A fitted model's guesses for materials that may not exist

We ran ML-DFT-r2SCAN on CaZrO₃ (space group Pnma, #62) and found that its average linear thermal expansion coefficient at 300 K is 8 ppm/K.
When C₁₂H₁₄I₂N₂Zn (space group C2/c, #15) is calculated with ML-r2SCAN+rVV10, the effective mass of electrons is 5 m_0.